Mg14MnZn [P-6m2] was studied in ML-r2SCAN, where its elastic shear modulus equals 23.3 GPa.

Hf₃Pt₃NiInSn₂ [Imm2, No. 44] was studied in ML-r2SCAN, where its elastic shear modulus equals 61 GPa.

NaAs₃PtS₄ [I4̄m2, No. 119] was studied in ML-r2SCAN, where its elastic shear modulus equals 10.7 GPa.

Er₂PbS₅ [Imm2, No. 44] was studied in ML-r2SCAN, where its elastic shear modulus equals 27.5 GPa.